crystal	space group	method	estimated Eg (with SOC) [eV]
K2CeUO6	Fm-3m	ML-HSE06	3.28
C12H15ClN4O7	P-1	ML-HSE06	3.14
BeAlGeAs3	Cm	ML-HSE06	1.04
Zr10NiSn7	P-31m	ML-r2SCAN	0.00